The following values are all machine-learning estimates of the named functional's results, rather than calculations or measurements. Some random noise has been added.

As for one F atom in an interstitial position held at a vacancy whose nearest neighbours include two Be in diamond cubic Si (Fd-3m), the interstitial detachment energy (cost of moving the added interstitial far from the cluster, all species neutral) with surrogate HSE06 comes out at 2.7 eV.
Method: surrogate HSE06; property: stepwise interstitial binding energy; structure: the defect in diamond-cubic Ge (Fd-3m) made by adding the Zr interstitial to a vacant site bordered by three Al in substitutional positions (remark: all defects neutral); value: about 1.94 eV.
Here the binding energy (positive if they attract) (between neutral defects) for a pair made of substitutional Sn and substitutional Mn in diamond cubic silicon (Fd-3m) is given by surrogate HSE06 as 0.0 eV.
The table lists the surrogate HSE06 Eb for neutral defects (energy released on pairing) for the complex formed by substitutional vanadium and substitutional carbon in Si-I as 1.2 eV.
